Compound	Space group	Method	Onset of direct absorption at 1 per μm [eV]
SbNpH₂Cl₈	P1̄	ML-r2SCAN+rVV10 shifted to the HSE06 gap	3.11
K₂Li₂Al₂Ge₂Te₅	C2/m	ML-r2SCAN+rVV10 shifted to the HSE06 gap	1.76